Estimated by a model fitted to DFT

ML-estimated HSE06 run on o-HfO2 (space group Pca21), Ti on Hf's site next to interstitial Cr (remark: shallow levels aren't counted) finished: ε(-3/-4) above the valence band maximum = 5.74 eV
estimated HSE06 run on diamond cubic Si (space group Fd-3m), nearest-neighbor pair of an extra, interstitial Mn atom and Pt on the Si site finished: pair binding energy at total charge 0 = 1.45 eV
ML-estimated HSE06 run on rutile (TiO2), one Ga atom in place of a host Ti atom in the first coordination shell of one S atom in place of a host O atom (remark: shallow levels aren't counted) finished: +3/+1 ionization level above the VBM = 1.44 eV
ML-estimated HSE06 run on rutile SnO2 (space group P42/mnm), In substituting for Sn next to substitutional Se on the O sublattice finished: energy lowering upon pairing, In_Sn(-1) + Se_O(0) → In_Sn–Se_O(-1) = 0.15 eV
surrogate HSE06 run on theta-Al2O3, nearest-neighbor pair of P substituting for O and La substituting for Al finished: binding energy (positive if they attract) (Fermi level at the valence band's top) = 1.19 eV
ML-estimated HSE06 run on monoclinic ZrO2, 1NN complex of K at a site normally held by Zr with interstitial O finished: energy lowering upon pairing, K_Zr(-3) + O_i(0) → K_Zr–O_i(-3) = 0.81 eV
ML-predicted r2SCAN run on ZnO, C(Zn) diffusing via V(Zn) in the 0 charge state, wurtzite finished: migration barrier = 2.55 eV
estimated HSE06 run on SiC, interstitial Co atom with charge 0, 3C finished: activation energy for migration = 1.81 eV
ML-predicted HSE06 run on wurtzite GaN (space group P63mc), Nb at a Ga site next to Ti in place of one Ga atom finished: pair binding energy at total charge +2 = -0.27 eV
surrogate HSE06 run on hexagonal La2O3 (space group P-3m1), extra, interstitial Ni atom beside an extra, interstitial Li atom (remark: shallow levels aren't counted) finished: ε(+3/+2) referenced to the valence band edge = 2.16 eV
estimated r2SCAN run on zinc-blende AlAs, vacancy-mediated Cl_As (V_As partner) in the +3 charge state finished: long-range migration barrier = 2.39 eV
ML-estimated HSE06 run on ZnTe (space group F-43m), interstitial Mo diffusion, zinc-blende, charge +2 finished: activation energy for migration = 1.07 eV
ML-HSE06 run on CaF2 (space group Fm-3m), Sn on Ca's site next to a vacancy of F (remark: shallow levels aren't counted) finished: distance of the -1/-2 level below the conduction band = 1 eV
ML-predicted HSE06 run on C (space group Fd-3m), Cu_C-W_C complex finished: binding energy for all-neutral constituents = 7.12 eV
ML-HSE06 run on rutile GeO2 (space group P42/mnm), single Sc atom replacing Ge and a single Cl interstitial on neighbouring sites finished: binding energy at E_F = the valence band's top = 1.14 eV
surrogate r2SCAN run on CoSi2, diffusing He interstitials, fluorite-type finished: diffusion barrier = 0.52 eV